To the reader: each result here is what a machine-learned model estimates the named functional would give, not a calculation or measurement. Some random noise has been added.

Going by surrogate HSE06, the binding energy for C occupying one Mo site adjacent to the Bi-on-S substitution in monolayer MoS2 (remark: all defects neutral) should be about 2.0 eV.
The surrogate HSE06 data give the defect-pair binding energy (all species neutral, positive for attraction) for a complex of Cr at an interstitial site and H substituting for S at nearest-neighbour separation in ZnS as 2.5 eV.
For the Pt_i defect adjacent to interstitial Ni in Y2O3, the surrogate HSE06 pair binding energy (energy of the isolated neutral defects minus that of the neutral pair) is 1.61 eV.
The surrogate HSE06 prediction for the pairwise binding energy of the S-on-O substitution as a nearest neighbour of a single S atom replacing O in Al2O3 (R-3c) (remark: all defects neutral) is -0.6 eV.
At the surrogate HSE06 level, the defect-defect binding energy for the nearest-neighbour configuration of Te substituting for S and Mo at a site normally held by W in bulk 2H-WS2 (remark: all defects neutral) is 0.5 eV.
The value we adopt for the surrogate HSE06 neutral-pair binding energy (positive when the pair is more stable than its separate neutral parts) of the Al_Si substitutional defect with Sb occupying one O site as its nearest neighbour in SiO2 is 2.22 eV.
In surrogate HSE06, the pair stabilization energy (energy saved by combining two neutral defects into a neutral complex) associated with Na occupying one Cd site adjacent to a vacancy on the Te sublattice in zinc-blende CdTe is 1.9 eV.
Evaluating the binding energy (neutral pair relative to its separate neutral parts, positive if bound) for the first-neighbour pair formed by Na at an interstitial site and the Li_i defect in GaAs (F-43m) with surrogate HSE06 gives 0.16 eV.
When the W monovacancy in monolayer WSe2 after capturing a single Nb adatom is treated with surrogate HSE06, the neutral-state binding energy is 6.6 eV.
This section concerns the Zr-on-Be substitution immediately neighbouring the Li_i defect in BeO (P63mc) (remark: all defects neutral), whose defect-pair binding energy in surrogate HSE06 is 0.16 eV.
The table lists the surrogate HSE06 pairwise binding energy for the Ag interstitial and substitutional Mn on the Zn site side by side in ZnSe (remark: all defects neutral) as about 0.76 eV.
For a complex of a single Ti atom replacing Al and a single Au atom replacing Al at nearest-neighbour separation in α-Al2O3 (remark: all defects neutral), surrogate HSE06 gives the defect-defect binding energy as 5.43 eV.
Surrogate HSE06 puts the pair binding energy for Cr at a site normally held by In and one Fe atom in place of a host In atom side by side in In2O3 (Ia-3) (remark: all defects neutral) at about -0.1 eV.
In the surrogate HSE06 description of the first-neighbour pair formed by a single Au interstitial and the F_O substitutional defect in Ga2O3 (C2/m), the neutral complex binding energy is about 1.0 eV.
Property: binding energy; system: the W interstitial immediately neighbouring the Mg_Al substitutional defect in α-Al2O3 (remark: all defects neutral); surrogate HSE06 value: 6.66 eV.
For reference, the surrogate HSE06 pair binding energy (energy of the isolated neutral defects minus that of the neutral pair) for the nearest-neighbour configuration of a single Na interstitial and one F atom in place of a host C atom in C is 6.6 eV.
Checked the surrogate HSE06 pair binding energy (energy of the isolated neutral defects minus that of the neutral pair) for the Al interstitial directly beside an extra B atom between lattice sites in α-quartz SiO2 and got about 2.8 eV.
The association energy (energy released on pairing, with all species neutral) that surrogate HSE06 assigns to the nearest-neighbour configuration of the H-on-S substitution and As on the S sublattice in WS2 (P63/mmc) is 0.3 eV.
